| formula | functional | remark | result |
|---|---|---|---|
| a-Ga0.77Ta0.23O1.73 | ML-HSE06 | a learned potential made the glass | estimated gap with tail states 4.55 eV |
| a-As0.23Sb0.15Te0.22Se0.4 | ML-r2SCAN+D3 | a learned potential made the glass | estimated gap without tail states 1.28 eV |
| a-Ge0.11Se0.89 | ML-r2SCAN+D3 | a learned potential made the glass | estimated gap without tail states 1.70 eV |
| amorphous Sb22As20Te58 | ML-HSE06 | a learned potential made the glass | estimated gap without tail states 1.22 eV |